Estimated by a model fitted to DFT

A Ga_C-Ga_Si pair in 4H-SiC was studied in ML-estimated HSE06, where its pair binding energy (Fermi level at the conduction band minimum, isolated defects minus complex) equals -0.81 eV.

A vacancy of Si next to interstitial Na in Si2N2O (Cmc21) was studied in ML-predicted HSE06, where its pair binding energy (neutral pair from neutral constituents, isolated defects minus complex) equals 5.57 eV.

As on O's site next to Zn on Be's site in wurtzite BeO (P63mc) was studied in ML-predicted HSE06, where its pair binding energy (As_O⁻¹ + Zn_Be⁰ ⇌ (As_O-Zn_Be)⁻¹, isolated defects minus complex) equals 0.55 eV.

Within ML-predicted HSE06, interstitial Be next to interstitial N in monoclinic HfO2 (P21/c) is found to have a pair binding energy (Beᵢ⁺² + Nᵢ⁻¹ ⇌ (Beᵢ-Nᵢ)⁺¹, isolated defects minus complex) of 1.43 eV.

Within ML-estimated HSE06, an As_Sn-P_Sn pair in rutile SnO₂ (P4₂/mnm, #136) is found to have a pair binding energy (neutral pair from neutral constituents, isolated defects minus complex) of 0.9 eV.

A Sc_W-Hᵢ pair in tungstenite (WS₂) (P6₃/mmc, #194) was studied in estimated HSE06, where its pair binding energy (Fermi level in the middle of the gap, isolated defects minus complex) equals 1.51 eV.

A Cl_N-Lu_B pair in h-BN (P6₃/mmc, #194) was studied in ML-estimated HSE06, where its pair binding energy (Fermi level at the conduction band minimum, isolated defects minus complex) equals 1.96 eV.

An Al_Mg-Ba_Mg pair in MgO was studied in surrogate HSE06, where its pair binding energy (neutral pair from neutral constituents, isolated defects minus complex) equals 0.22 eV.

An As_Ga-C_N pair in GaN was studied in ML-HSE06, where its pair binding energy (Fermi level at the conduction band minimum, isolated defects minus complex) equals 0.7 eV.

Within ML-estimated HSE06, a Zr_La-Mnᵢ pair in hexagonal La₂O₃ is found to have a pair binding energy (Fermi level at the conduction band minimum, isolated defects minus complex) of 0.66 eV.

Within ML-predicted HSE06, C on Ge's site next to interstitial Ge in diamond-cubic Ge (Fd-3m) is found to have a pair binding energy (C_Ge⁰ + Geᵢ⁺² ⇌ (C_Ge-Geᵢ)⁺², isolated defects minus complex) of 0.84 eV.

Within surrogate HSE06, a C_O-Mn_Al pair in theta-Al₂O₃ is found to have a pair binding energy (neutral pair from neutral constituents, isolated defects minus complex) of 1.11 eV.

Mo on In's site next to Se on O's site in bixbyite In2O3 (Ia-3) was studied in ML-estimated HSE06, where its pair binding energy (Fermi level at the conduction band minimum, isolated defects minus complex) equals 0.36 eV.

Within estimated HSE06, an Y_Al-Zn_Al pair in AlN is found to have a pair binding energy (Y_Al⁰ + Zn_Al⁺¹ ⇌ (Y_Al-Zn_Al)⁺¹, isolated defects minus complex) of 0.23 eV.

A Ge_Si-Siᵢ pair in quartz (SiO₂) (P3₂21, #154) was studied in estimated HSE06, where its pair binding energy (Ge_Si⁻¹ + Siᵢ⁻¹ ⇌ (Ge_Si-Siᵢ)⁻², isolated defects minus complex) equals 1.33 eV.

Within ML-predicted HSE06, Li on Ge's site next to Lu on Ge's site in alpha-quartz GeO2 (P3121) is found to have a pair binding energy (Li_Ge⁰ + Lu_Ge⁰ ⇌ (Li_Ge-Lu_Ge)⁰, isolated defects minus complex) of 2.84 eV.

A Cl_Sb-Si_Ga pair in GaSb was studied in estimated HSE06, where its pair binding energy (neutral pair from neutral constituents, isolated defects minus complex) equals 0.5 eV.

Within ML-HSE06, Se on S's site next to interstitial vanadium (V, which isn't a vacancy) in 2H-MoS2 (P63/mmc) is found to have a pair binding energy (Se_S⁰ + vanadiumᵢ⁰ ⇌ (Se_S-vanadiumᵢ)⁰, isolated defects minus complex) of 0.01 eV.

Within ML-predicted HSE06, Al on Ga's site next to Zr on Ga's site in zinc-blende GaP (F-43m) is found to have a pair binding energy (Al_Ga⁰ + Zr_Ga⁺¹ ⇌ (Al_Ga-Zr_Ga)⁺¹, isolated defects minus complex) of 0.03 eV.

A pair made of C at an interstitial site and vanadium at an interstitial site in CdTe was studied in ML-predicted HSE06, where its pair binding energy (Cᵢ⁰ + vanadiumᵢ⁰ ⇌ (Cᵢ-vanadiumᵢ)⁰, isolated defects minus complex) equals 0.81 eV.

Within ML-predicted HSE06, a Mg_Hf-Oᵢ pair in ordered Hf₀.₅Zr₀.₅O₂ (Pc, #7) (an ordered alloy) is found to have a pair binding energy (Mg_Hf⁻² + Oᵢ⁻² ⇌ (Mg_Hf-Oᵢ)⁻⁴, isolated defects minus complex) of -0.12 eV.

Within ML-estimated HSE06, a Sn_Cu-V_Cu pair in cuprite Cu₂O is found to have a pair binding energy (neutral pair from neutral constituents, isolated defects minus complex) of 2.05 eV.

Within estimated HSE06, a W_In-Liᵢ pair in InGaZnO₄ (P2/m, #10) (an ordered alloy) is found to have a pair binding energy (neutral pair from neutral constituents, isolated defects minus complex) of -0.28 eV.

Ba on Si's site next to I on N's site in β-Si3N4 (P63/m) was studied in estimated HSE06, where its pair binding energy (Ba_Si⁻¹ + I_N⁺² ⇌ (Ba_Si-I_N)⁺¹, isolated defects minus complex) equals 2.73 eV.